Predictions of a model fitted to DFT for real and hypothetical materials (not first-principles results):

amorphous N67B33 oxide
functional: ML-r2SCAN
remark: a learned potential made the glass
static dielectric constant: 6.20

amorphous 97.4BaO–2.6Nb2O5 (mol%)
functional: ML-r2SCAN
remark: a learned potential made the glass
static dielectric constant: 17.8